| compound | functional | remark | density ρ [g/cm³] |
|---|---|---|---|
| amorphous Al68Fe13Hf10Ti9 oxide | ML-r²SCAN+rVV10 | a learned potential made the glass | 4.36 |
| a-Si30.4Zr2Ba1.4O66.2 | ML-r²SCAN+rVV10 | a learned potential made the glass | 2.51 |
| calcium-nickel-iridium amorphous alloy (53 at.% Ca, 32 at.% Ni and 15 at.% Ir) | ML-r2SCAN meta-GGA | a learned potential made the glass | 4.46 |
| a-Zn18.8Ge8.1Sn8.1W3.5O61.5 | ML-r²SCAN+rVV10 | a learned potential made the glass | 5.78 |
| Fe7NiB2 amorphous alloy | ML-r2SCAN meta-GGA | a learned potential made the glass | 7.47 |
| a-IGZO (In:Ga:Zn = 65:21:14) | ML-r²SCAN+rVV10 | a learned potential made the glass | 6.44 |
| a-Ge21.6Y11.3Si3.7O55.2N8.2 | ML-r²SCAN+rVV10 | a learned potential made the glass | 4.61 |
| a-Si28.5B3.4Al2.4O65.7 | ML-r²SCAN+rVV10 | a learned potential made the glass | 2.19 |
| amorphous tellurium-sulfur (14 at.% Te and 86 at.% S) | ML-r²SCAN+rVV10 | a learned potential made the glass | 2.66 |
| amorphous Sn85In9W3Zn3 oxide | ML-r²SCAN+rVV10 | a learned potential made the glass | 6.60 |
| a-Mg36.4Lu10.9O52.7 | ML-r²SCAN+rVV10 | a learned potential made the glass | 4.90 |
| amorphous Zr31Sn29Ga24Fe16 oxide | ML-r²SCAN+rVV10 | a learned potential made the glass | 5.73 |